The following values are all machine-learning estimates of the named functional's results, rather than calculations or measurements. Some random noise has been added.

The ML-hybrid DFT (HSE06) number for the pair binding energy (neutral defects, > 0 is attractive) of the P(Ge)–Sn(Ge) center in diamond-cubic Ge is 0.56 eV.
Question: For the platinum interstitial at the interface that SiGe(110) forms with Ti (hcp) (remark: an idealized interface), what is the interface segregation energy in ML-DFT (r2SCAN)? Answer: about -2.7 eV.
Turning to the Ag(111)/Ca-terminated CaTiO₃(010) (orthorhombic perovskite structure) interface with carbon at 2.6 atoms per nm² (remark: this method failed a lab check: a work of adhesion's change between two substrates), the ML-r2SCAN+rVV10 interfacial work of separation amounts to 0.8 J/m².
Turning to the Pt(111)/MgO(110) (rock salt structure) interface with 9.2 atoms of oxygen per square nanometre (remark: not checked against measurements), the ML-DFT (r2SCAN) impurity-modified work of separation amounts to about 1.54 J/m².
